Within ML-HSE06 with spin–orbit coupling, In0.5Al0.5As0.4375Sb0.5625/AlAs on InAs0.5625P0.4375(001) (remark: this method failed a lab check) is found to have a conduction-band offset (AlAs minus In0.5Al0.5As0.4375Sb0.5625) of -0.19 eV.
the Al0.625Ga0.375As0.875Sb0.125–ZnSe heterointerface, pseudomorphic on GaAs(001) was studied in ML-HSE06 with spin–orbit coupling (remark: this method failed a lab check), where its conduction-band offset (ZnSe minus Al0.625Ga0.375As0.875Sb0.125) equals -0.27 eV.
the In0.1875Ga0.8125As–GaAs0.4375P0.5625 heterointerface, pseudomorphic on AlAs0.5P0.5(110) was studied in ML-HSE06 with spin–orbit coupling (remark: this method failed a lab check), where its conduction-band offset (GaAs0.4375P0.5625 minus In0.1875Ga0.8125As) equals 0.41 eV.
Within ML-HSE06 with spin–orbit coupling, the Zn0.5625Cd0.4375Se–In0.6875Ga0.3125As0.8125P0.1875 heterointerface, pseudomorphic on In0.625Al0.375As(110) (remark: this method failed a lab check) is found to have a conduction-band offset (In0.6875Ga0.3125As0.8125P0.1875 minus Zn0.5625Cd0.4375Se) of -0.26 eV.